Learned estimates of DFT results for possibly hypothetical materials

## Ge4 O12 Pb1 Ti1 (Pbcn)
ML-r2SCAN results
hole effective mass m_h*: 2.21 mₑ